Estimated by a model fitted to DFT

1. monoclinic ZrO2 (space group P21/c), complex of fluorine substituting for oxygen and an extra, interstitial lithium atom: surrogate HSE06 (remark: shallow levels aren't counted) +2/+1 thermodynamic level (from VBM) 4.8 eV
2. rutile GeO2, Cl substituting for O immediately neighbouring As substituting for Ge: ML-predicted HSE06 complex binding energy for total charge 0 0.96 eV
3. 4H-SiC, one Cu atom in an interstitial position and the O-on-C substitution on neighbouring sites: estimated HSE06 equilibrium binding energy at mid-gap 0.41 eV
4. hafnon, HfSiO4, first-neighbour pair formed by W at a site normally held by Si and a vacancy left by a missing O atom: estimated HSE06 binding energy (positive if they attract) (W_Si(0) + v_O(0) → W_Si–v_O(0)) 1.58 eV
5. monoclinic Ga2O3, Zr on the Ga sublattice paired with Li at an interstitial site at nearest-neighbour distance: estimated HSE06 pair binding energy (Zr_Ga(+1) + Li_i(+1) → Zr_Ga–Li_i(+2)) -0.39 eV
6. diamond cubic Si (space group Fd-3m), first-neighbour pair formed by an extra Co atom between lattice sites and substitutional Ti on the Si site: ML-HSE06 binding energy for E_F pinned at the conduction band's bottom 0.2 eV
7. bixbyite In2O3 (space group Ia-3), Ca replacing an In atom paired with N substituting for O: ML-estimated HSE06 binding energy (positive if they attract) (Ca_In(-1) + N_O(0) → Ca_In–N_O(-1)) -0.11 eV
8. monoclinic HfO2, complex of a Sc_Hf substitution and Ta in place of one Hf atom: surrogate HSE06 pair binding energy at total charge -1 0.06 eV